Task: estimate the ML-r2SCAN result for Ta2Ba5O10 (space group Cmc21, No. 36).
Answer: conduction-band effective mass 1.0 m_0

Q: What does ML-r2SCAN give for ScGe3N5 (space group P3m1)?
A: The conduction-band effective mass is 0.3 m_0.

Task: estimate the ML-r2SCAN+rVV10 result for C3H5CuN4S (space group P21/c, No. 14).
Answer: conduction-band effective mass 4 m_0

Q: What does ML-r2SCAN+rVV10 give for Be3ZnTe4 (space group P-43m, No. 215)?
A: The conduction-band effective mass is 0.4 m_0.